ML estimates for possibly hypothetical materials (not first-principles results).

At the ML-r²SCAN+rVV10 level, the ZrTe2/ML SnS junction shows a unrelaxed work of separation of 0.31 J/m².
According to ML-r²SCAN+rVV10, amorphous Zn56Ga27Ge17 oxide (remark: a learned potential made the glass) has a density of 5.18 g/cm³.